Estimates from a network trained on simulations for real and hypothetical materials (not calculations).

When BiMoAs glass (atomic ratio Bi:Mo:As = 32:13:55) is calculated with ML-r2SCAN (remark: a learned potential made the glass), the total dielectric constant (electronic + ionic) is 25.8.
When Nb–Zr–Te–O glass (14.8 at.% Nb, 8.6 at.% Zr, 7.4 at.% Te and 69.1 at.% O) is calculated with ML-r2SCAN (remark: a learned potential made the glass), the total dielectric constant (electronic + ionic) is 22.0.
When GeTeSe glass (atomic ratio Ge:Te:Se = 45:18:37) is calculated with ML-r2SCAN (remark: a learned potential made the glass), the total dielectric constant (electronic + ionic) is 21.4.
We ran ML-r2SCAN on AlGeTe glass (atomic ratio Al:Ge:Te = 3:26:71) (remark: a learned potential made the glass) and found that its total dielectric constant (electronic + ionic) is 26.3.
When Hf–Ti–Sr–O glass (17.2 at.% Hf, 12.6 at.% Ti, 5.3 at.% Sr and 64.9 at.% O) is calculated with ML-r2SCAN (remark: a learned potential made the glass), the total dielectric constant (electronic + ionic) is 20.0.
When Si–B–Ca–O–N glass (32.1 at.% Si, 5.1 at.% B, 2 at.% Ca, 34.7 at.% O and 26.1 at.% N) is calculated with ML-r2SCAN (remark: a learned potential made the glass), the total dielectric constant (electronic + ionic) is 6.01.
We ran ML-r2SCAN on AlGeTeSe glass (atomic ratio Al:Ge:Te:Se = 5:14:55:26) (remark: a learned potential made the glass) and found that its total dielectric constant (electronic + ionic) is 20.5.
When Te₁₄Si₁₀.₃Hf₉O₆₆.₇ glass is calculated with ML-r2SCAN (remark: a learned potential made the glass), the total dielectric constant (electronic + ionic) is 11.8.